Estimates, from a fitted model

For each compound: ML-estimated Debye temperature θ_D [K]; ML-estimated tensile modulus [gigapascals]; ML-estimated formation enthalpy [eV/atom]
Nb$_3$Pb$_3$Bi$_2$Se$_8$Ni$_2$ is 160 56 -0.59
intermetallic Bi$_2$IrPt is 180 116 -0.21
lanthanum iridium antimonide LaIr$_2$Sb$_2$ is 230 131 -0.76
Yb(Sb$_3$W)$_4$ is 250 126 -0.10
intermetallic YbPdBi is 170 70 -0.88
MnCu2Ge is 260 86 -0.07
Ge4Ir is 320 162 -0.21
ScAgS2 is 260 71 -1.43